Properties predicted by machine learning (not calculations):

Calculations on a Ge(Be) center in chalcopyrite BeGeP₂ with ML-HSE06 (remark: further charges may be stable) yield an E(0/+1) - E_VBM of 1.59 eV.